ML estimates (not calculations)

[ML-DFT-r2SCAN] tetragonal Zn5GeIrPd6Au (P4mm): shear modulus = 47 GPa
[ML-DFT-r2SCAN] Nb2Mn3Al (P63/mmc): formation energy = -0.2 eV/atom